{"formula": "NiYSbS4(103) surface", "sg": "Imma", "xc": "ML-r²SCAN", "surface energy per unit area [J m-2]": 0.39}
{"formula": "Ba4AsS2(0001) surface", "sg": "R-3m", "xc": "ML-r2SCAN+D4", "surface energy per unit area [J m-2]": 0.37}